About these data: all values are estimated by a machine-learned model of the named method and are neither calculated nor measured. Some random noise has been added.

Estimated r2SCAN+rVV10 | Pt (001) on Pd₂Si (112̄1) with Zr at an areal density of 4.7 nm^-2 trapped beneath the film (remark: this method has passed no lab check, and failed one on pairs that react) | impurity-modified work of separation | 3.63 J/m2
The estimated r2SCAN+rVV10 functional places the relaxed separation work for a film of Ir (001) on ZrSiO₄ (100) with O impurities at 9.3e14 cm⁻² at the interface (remark: this method failed a lab check: a work of adhesion's change between two substrates) at 0.7 J/m2.
Note that the estimated r2SCAN+rVV10 work of separation (relaxed, with the impurity staying on whichever surface gives the lower energy) for TiAl (101) on tetragonal zirconia-structured HfO₂ (101) with 0.21 ML of Ti trapped beneath the film (remark: this method failed a lab check: a work of adhesion's change between two substrates) is 1.46 J/m2.
The estimated DFT (r2SCAN) value of the relaxed separation work (lower of the values for leaving the impurity on the film or on the substrate) for Co (0001) in contact with tetragonal zirconia-structured ZrO₂ (101) across an interface containing 4.4 atoms/nm² of N (remark: not checked against measurements) is 1.3 J/m2.
Property: work of separation after relaxation; system: Zn (0001) on Ta₂C (011̄2) with 8.8 Mg atoms per square nanometre between them (remark: not checked against measurements); estimated DFT (r2SCAN) value: about 1.7 J/m2.
Based on estimated r2SCAN+rVV10, the interfacial work of separation for Be (0001) on B-terminated NbB₂ (0001) with N at a coverage of 1/2 ML between them (remark: this method has passed no lab check, and failed one on pairs that react) is estimated at about 0.3 J/m2.
Estimated r2SCAN+rVV10 puts the relaxed interfacial work of separation for Zr-terminated ZrB₂ (0001) covered first with H at 1/3 monolayer coverage and then with Ce (001) (remark: this method has passed no lab check, and failed one on pairs that react) at 2.6 J/m2.
